Machine-learning estimates, not calculations

K<sub>2</sub>PdCl<sub>4</sub>(001) [P4/mmm]/ScNbO<sub>4</sub>(010) [P2/c] by ML-r²SCAN+rVV10 -> separation work 0.2 J/m2
PrCd(110) [Pm-3m]/AlInN<sub>2</sub>(110) [Pmc2<sub>1</sub>] [wurtzite (10-10)] by ML-r²SCAN+rVV10 (remark: this method failed a lab check: work of separation) -> separation work 2.4 J/m2
Fdd2 Y3Ge5(001) on Pm-3m ScAl3(100) by ML-r²SCAN+rVV10 -> separation work 2.6 J/m2
V<sub>2</sub>GaC(0001) [P6<sub>3</sub>/mmc]/SiO<sub>2</sub>(101) [I-42d] by ML-r²SCAN+rVV10 (remark: this method failed a lab check: work of separation) -> separation work 3.1 J/m2
Mg(0001) [P6<sub>3</sub>/mmc]/Na(100) [Im-3m] by ML-r²SCAN+rVV10 -> separation work 0.7 J/m2
film of Co(0001) on S-terminated Ti<sub>2</sub>SC(0001) by ML-r²SCAN+rVV10 (remark: this method has passed no lab check, and failed one on pairs that react) -> ideal work of separation (W<sub>sep</sub>) 2.1 J/m2
Fm-3m Rb2Te(111) on R-3m CdCl2(0001) by ML-r²SCAN+rVV10 -> separation work 0.2 J/m2
MgSiAs<sub>2</sub>(110) [I-42d]/SrGa<sub>4</sub>O<sub>7</sub>(110) [C2/c] by ML-r²SCAN+rVV10 -> separation work 1.5 J/m2